* Y7IrV8O32 [I-4], at 300 K: ML-DFT-r2SCAN κ_lat without phonon-isotope scattering 3.7 W/m·K
* orthorhombic KAg2TaO4 [Ama2, No. 40]: ML-DFT-r2SCAN estimated band gap 1.89 eV
* rhombohedral ZnY2ZrO6 [R3, No. 146], vanadium substituting for Zn: ML-r2SCAN with HSE06 band edges (remark: further charges may be stable) donor level (+1/0) above E_v 3.79 eV
* monolayer PbI2 supported on Au(110): ML-r2SCAN+rVV10 with HSE06 band edges (remark: this method failed a lab check) electron Schottky barrier 0.14 eV
* glassy 53.2Ta2O5–38.7GeO2–8.1Al2O3 (mol%): ML-r2SCAN+rVV10 (remark: a learned potential made the glass) ΔE_f -2.75 eV atom⁻¹
* glassy Sn0.5B0.5O1.187N0.375: ML-DFT-r2SCAN (remark: a learned potential made the glass) total dielectric constant (electronic + ionic) 13.6
* orthorhombic Be2GaPN4 [Pnma, No. 62], (100) facet, from the bulk band edges: ML-DFT-r2SCAN ionisation energy 6.28 eV
* In0.375Ga0.625P/GaAs interface on a (110) InP substrate: ML-HSE06+SOC (remark: this method failed a lab check) CBM of GaAs relative to In0.375Ga0.625P -0.25 eV
* tetragonal BaMg4NiCl6F6 [P4/mmm, No. 123]: ML-DFT-r2SCAN ε_∞ (r2SCAN) 2.67
* triclinic MgSb4O8 [P1, No. 1], neutral V_O, O-rich limit: ML-DFT-r2SCAN defect formation energy 2.62 eV
* In0.25Al0.75As/Al0.125Ga0.875As0.625Sb0.375 on GaAs0.4375P0.5625(001): ML-HSE06+SOC (remark: this method failed a lab check) VBM of In0.25Al0.75As relative to Al0.125Ga0.875As0.625Sb0.375 -0.85 eV
* ScSb(100) grown on MnGe2(111) [Fm-3m]: ML-r2SCAN+rVV10 (remark: this method failed a lab check) W_sep 1.22 J m⁻²
* hexagonal Ti2ReRhW2 [P63/mmc, No. 194]: ML-DFT-r2SCAN plasma frequency 3.61 eV
* triclinic Sr4Mg [P1, No. 1]: ML-r2SCAN+rVV10 formation energy 0.02 eV atom⁻¹
* monoclinic Sn2GeRuS4 [Cm, No. 8], (001) facet, from the bulk band edges: ML-DFT-HSE06 ionisation energy 5.17 eV
* Al0.25Ga0.75As/In0.25Al0.0625Ga0.6875P on In0.0625Al0.9375P(001): ML-HSE06+SOC (remark: this method failed a lab check) CBM of In0.25Al0.0625Ga0.6875P relative to Al0.25Ga0.75As -0.01 eV
* monoclinic In5As3Se3 [Cm, No. 8], (110) facet: ML-r2SCAN+rVV10 ionisation energy 5.61 eV
* monoclinic ScZr3N5 [Cm, No. 8], Zr_Sc, in the growth limit that most favours this defect: ML-r2SCAN with HSE06 band edges (remark: further charges may be stable) formation energy (E_F = E_g/2) -1.04 eV
* glassy Al0.41Si0.38Y0.21O1.426N0.176: an ML model of a learned potential mass density ρ_m 3.27 g/cc
* monoclinic LiMnAt3 [C2/m, No. 12]: ML-r2SCAN+U+rVV10 estimated band gap 2.91 eV
* monoclinic BiNb3O9 [P21/m, No. 11], Te_Nb: ML-DFT-HSE06 (remark: further charges may be stable) donor level (+1/0) above E_v 2.80 eV
* glassy Si12In7Ge3S78: ML-r2SCAN+rVV10 (remark: a learned potential made the glass) modulus of elasticity 13.6 GPa
* monolayer WSi2N4 supported on Ga(010): ML-r2SCAN+rVV10 with HSE06 band edges (remark: this method failed a lab check) electron Schottky barrier 1.43 eV
* monoclinic Cd2MgTe3 [Cc, No. 9], (010) facet: ML-r2SCAN+rVV10 ionisation energy 5.79 eV